Estimates from a network trained on simulations (not first-principles results):

We ran ML-r²SCAN on CaCr5Ga3IrRh7 [Immm] and found that its cohesive energy with spin-orbit coupling is 4.58 eV/atom.
When Ti2SnGeS4 [Cmcm] is calculated with ML-r²SCAN, the cohesive energy with spin-orbit coupling is 4.49 eV/atom.
When ScMgAl [Pnma] is calculated with ML-r²SCAN, the cohesive energy with spin-orbit coupling is 3.35 eV/atom.
When Y6CaP5 [P3] is calculated with ML-r2SCAN+rVV10, the cohesive energy with spin-orbit coupling is 5.41 eV/atom.
When Na6Ag6TeSeI8 [P4/mnc] is calculated with ML-r2SCAN+rVV10, the cohesive energy with spin-orbit coupling is 2.59 eV/atom.
We ran ML-r²SCAN on Ca3WRu4O14 [R-3m] and found that its cohesive energy with spin-orbit coupling is 5.58 eV/atom.
When cubic Gd2Ge2O7 is calculated with ML-r²SCAN, the cohesive energy with spin-orbit coupling is 6.00 eV/atom.
We ran ML-r2SCAN+rVV10 on SrBa2SbAt3 [P4/mmm] and found that its cohesive energy with spin-orbit coupling is 3.31 eV/atom.
We ran ML-r²SCAN on ScHfCu10 [Pmmm] and found that its cohesive energy with spin-orbit coupling is 4.20 eV/atom.
We ran ML-r2SCAN+rVV10 on SnCd4 [P63/mmc] and found that its cohesive energy with spin-orbit coupling is 1.71 eV/atom.
We ran ML-r²SCAN on Ca6SnGe2 [Immm] and found that its cohesive energy with spin-orbit coupling is 3.22 eV/atom.
When La2YPd2Au [Pm] is calculated with ML-r²SCAN, the cohesive energy with spin-orbit coupling is 4.74 eV/atom.
When Ti6CoZn5 [Cmmm] is calculated with ML-r²SCAN, the cohesive energy with spin-orbit coupling is 3.61 eV/atom.
When SrMn3Ga3Cu3Hg3Au3 [P21/c] is calculated with ML-r²SCAN, the cohesive energy with spin-orbit coupling is 2.93 eV/atom.
We ran ML-r²SCAN on Cs5Te19 [I4/m] and found that its cohesive energy with spin-orbit coupling is 2.24 eV/atom.
We ran ML-r²SCAN on La2Au5Al8Si2 [Cmmm] and found that its cohesive energy with spin-orbit coupling is 4.45 eV/atom.